Approximate values from a learned model for real and hypothetical materials (not calculations)

[ML-HSE06 hybrid DFT] F5 Ga1 Pb1 (space group C2/c): optical permittivity ε_opt = 2.57
[ML-HSE06 + spin-orbit coupling] junction between Al0.875In0.125As and Al0.8125In0.1875P on GaAs(001) (remark: this method failed a lab check): valence band offset Ev(In0.125Al0.875As) − Ev(In0.1875Al0.8125P) = 0.43 eV
[ML-r2SCAN meta-GGA] diamond (100)/Ti2Pd3 interface: specific interfacial energy = 3.34 J m-2
[ML-r2SCAN+rVV10 with HSE06 band edges] HgZn2S3 (space group Cc), Al on Zn's site, in the growth that favours it most (remark: further charges may be stable): formation energy (EF = Eg/2) = -0.18 eV
[ML-r2SCAN meta-GGA] a-Ni0.47Al0.32Mo0.14B0.07 (remark: a learned potential made the glass; the modulus is about 15% above a fully relaxed glass's): tensile modulus = 143 GPa
[ML-DD-RSH-CAM] Mg5Sn2As6 (space group P-1), As vacancy (remark: further charges may be stable): (+1/0) CTL above the VBM = 0.88 eV
[ML-r2SCAN+U] Ba1 Co2 Ge1 O6 (space group Immm): predicted electronic band gap = 2.25 eV
[ML-r2SCAN meta-GGA] Ga4 Mg3 O9 (space group C2/m): bulk modulus B0 = 173 GPa